| Formula | Symmetry | System | Functional | Remark | Formation energy (EF = Eg/2) [eV] |
|---|---|---|---|---|---|
| Ag2MgSnS4 | I-4 | interstitial H, in the growth that favours it most | ML-r²SCAN with HSE06 band edges | further charges may be stable | 1.13 |
| Sn2S3O12 | P-1 | Se substitutional on O (SeO), in the growth that favours it most | ML-r²SCAN+rVV10 with HSE06 band edges | further charges may be stable | 1.59 |